Output of a DFT surrogate for materials that may not exist (not calculations)

We ran ML-r2SCAN+rVV10 on Ag8Au3 in C2/m, no. 12 and found that its bulk modulus is 126 GPa. We ran ML-r2SCAN on Ca2IrNi3Al4 in P-4m2, no. 115 and found that its bulk modulus is 99 GPa.